Estimates, from a fitted model

For each compound: ML-estimated average volume per atom [Å³]; ML-estimated melting temperature [K]; ML-estimated enthalpy of formation ΔH_f [eV/at.]; ML-estimated thermal conductivity λ [W m⁻¹ K⁻¹]; ML-estimated linear thermal expansion coefficient [10⁻⁶/K]
HW2Br2NO4 is 17.72 772 -1.37 1.5 18.3
C7H5Cl5STi is 16.00 496 -0.43 2.1 25.0
YbNiGe3Pd4 is 15.73 1306 -0.67 12 13.9
KCa2Ta3O10 is 13.80 1938 -3.14 2.2 9.8
NaH8C8IO is 12.00 494 -0.13 1.7 32.1
ZrTi2 is 19.58 1720 -0.04 16 7.7
Sr5Si2C2O13 is 13.95 1652 -3.00 1.4 15.7
Na2VAsO2 is 15.98 1207 -1.72 2.2 20.7
Fe3H9P3C3O14F is 10.03 756 -1.51 1.9 13.9
Ca0.98Sr0.02ZnSn2As4 is 26.8 1045 -0.40 1.7 9.3
Li3V4Cu2HO14 is 11.14 1115 -2.11 2.2 12.8
YIn3Pd2 is 20.4 1465 -0.72 25 14.1
Cs2H6C12N18O is 12.91 548 0.04 2.8 29.1
H13TiF5Bi2O2 is 11.45 428 -1.10 1.2 25.6
Hf4Br4O is 23.1 1455 -1.65 1.3 16.2
Cs2Zn3C12O18 is 13.13 848 -1.32 2.3 17.4